Estimates for ideal, clean interfaces

RuO2(100) covered by Ru7B3(10-10) was studied in ML-r2SCAN+rVV10, where its work of separation per unit area equals 3.2 J/m2.
Pm-3m NbRh3(100) on P63/mmc AuSn(0001) was studied in ML-r2SCAN+rVV10, where its work of separation per unit area equals 3.4 J/m2.
BaPbO3(100) covered by B6P(10-11) was studied in ML-r2SCAN+rVV10, where its work of separation per unit area equals 4 J/m2.
ZrRu(110) covered by VIr3(110) was studied in ML-r2SCAN+rVV10, where its work of separation per unit area equals 5.3 J/m2.
Within ML-r2SCAN+rVV10, LiPb(01-12) covered by LaH2(110) is found to have a work of separation per unit area of 1 J/m2.
Fm-3m HfB12(100) on Fm-3m Co(111) was studied in ML-r2SCAN+rVV10, where its work of separation per unit area equals 4.7 J/m2.
NbRh3(111) covered by TiIr3(111) was studied in ML-r2SCAN+rVV10, where its work of separation per unit area equals 6 J/m2.
Within ML-r2SCAN+rVV10, LuS(100) covered by ScRh3(100) is found to have a work of separation per unit area of 3.5 J/m2.
ZrS(001) covered by PdSi(011) was studied in ML-r2SCAN+rVV10, where its work of separation per unit area equals 1 J/m2.
Within ML-r2SCAN+rVV10, BeO(0001)B covered by Hf2Ge(112) (remark: this method failed a lab check: work of separation) is found to have a work of separation per unit area of 1.7 J/m2.
Ni3S2(10-11) covered by Ni3Sn4(001) was studied in ML-r2SCAN+rVV10, where its work of separation per unit area equals 1.5 J/m2.
Im-3m Cs(110) on Pm-3m NbIr3(100) was studied in ML-r2SCAN+rVV10, where its work of separation per unit area equals 1.4 J/m2.
Within ML-r2SCAN+rVV10, Fm-3m TiC(100) on Fm-3m SrS(100) (remark: this method failed a lab check: work of separation) is found to have a work of separation per unit area of 0.7 J/m2.
Within ML-r2SCAN+rVV10, CoAl(110) covered by YSi(001) is found to have a work of separation per unit area of 2.7 J/m2.
Within ML-r2SCAN+rVV10, Cu3Sn(001) covered by NiB(010) is found to have a work of separation per unit area of 2.2 J/m2.
Within ML-r2SCAN+rVV10, CuTe(001) covered by NbP(101) is found to have a work of separation per unit area of 0.8 J/m2.
Within ML-r2SCAN+rVV10, Pbcn V2C(110) on I-43d Th3P4(110) (remark: this method failed a lab check: work of separation) is found to have a work of separation per unit area of 3.3 J/m2.
Within ML-r2SCAN+rVV10, Pnma SrSnO3(010) on F-43m CdS(100) is found to have a work of separation per unit area of 1.4 J/m2.
ThN(100) covered by ZrSi(111) was studied in ML-r2SCAN+rVV10, where its work of separation per unit area equals 1.7 J/m2.
Within ML-r2SCAN+rVV10, V(111) covered by VNi3(001) is found to have a work of separation per unit area of 5.1 J/m2.
Al(110) covered by TaSi2(10-11) was studied in ML-r2SCAN+rVV10, where its work of separation per unit area equals 2.3 J/m2.
Within ML-r2SCAN+rVV10, La2GeI2(0001) covered by WC(11-20) (remark: this method failed a lab check: work of separation) is found to have a work of separation per unit area of 0.6 J/m2.
Pnma TiB(001) on I-4 Ni3P(110) was studied in ML-r2SCAN+rVV10, where its work of separation per unit area equals 4.6 J/m2.
Within ML-r2SCAN+rVV10, YTaO4(001) covered by Cu3TaS4(110) is found to have a work of separation per unit area of 0.8 J/m2.